Estimates, from a fitted model

Columns: ML-estimated Debye temperature Θ_D [K]; ML-estimated thermal conductivity [W/(m K)]; ML-estimated bulk modulus B [GPa]
WPt$_2$Pd$_5$ (I4/mmm): 292, 26, 230
Ni$_5$P$_2$: 389, 15, 200
Co$_{0.7}$Fe$_{1.3}$ZrAu: 294, 15, 160
LaBe$_2$C: 476, 14, 100
Au$_{0.28}$Pd$_{0.72}$Te$_2$: 196, 13, 62
MnRu2Ga: 427, 15, 220
TaFeB5: 692, 23, 270
LaMn0.73Zn0.27O3: 414, 2.5, 150
VSiNiRu: 353, 6.9, 220
NaAl$_{0.94}$Ga$_{0.06}$Si: 373, 3.8, 41
La$_{2.8}$GeMo$_{0.2}$ (Pm$\bar{3}$n): 186, 0.8, 44
HgFeSi: 251, 10, 80
Al4Ge2LaTi: 411, 12, 90
Cr$_{0.59}$Ru$_{0.41}$: 462, 14, 230
InCu$_3$: 267, 120, 120
TmCd$_2$Te$_4$: 157, 0.78, 32
CaBi: 170, 25, 36
Ge4Rh: 338, 12, 110
Sn$_2$AuI: 140, 13, 43
Au$_{0.39}$Pd$_{0.61}$Te$_2$: 187, 11, 57
RbSe: 150, 0.8, 16
Mo$_{0.48}$W$_{0.52}$ (Cm): 408, 140, 290
LuCu$_2$Pd$_5$: 284, 69, 150
KIr$_2$As$_2$: 206, 11, 56
SrNi$_2$Sb$_2$: 233, 22, 62
Si$_4$CoOs$_3$: 374, 8.0, 240
Au$_{0.5}$Pt$_{0.5}$Te$_2$: 187, 1.5, 53
In$_2$O$_6$Pb$_2$Sr: 302, 1.5, 110
Na3CeFe6Rh9O26: 445, 5.5, 180
Ta$_{2.9}$Zr$_{0.1}$Ge: 279, 9, 200
ScCoRe (P63/mmc): 308, 14, 190
Ni$_4$Pb$_{20}$Te: 133, 13, 43